Output of a DFT surrogate (not first-principles results):

1. amorphous Y$_{0.7}$N$_{0.3}$O$_{1.5}$/gallium nitride interface: ML-r²SCAN with hybrid band edges (remark: a learned potential made the glass; this method failed a lab check) conduction-edge offset (Y$_{0.7}$N$_{0.3}$O$_{1.5}$ relative to GaN) 1.35 eV
2. amorphous Al0.6Ta0.4O1.9 on Ge7Sn: ML-r²SCAN with hybrid band edges (remark: a learned potential made the glass; this method failed a lab check) conduction-edge offset (Al$_{0.6}$Ta$_{0.4}$O$_{1.9}$ relative to Ge$_7$Sn) 2.66 eV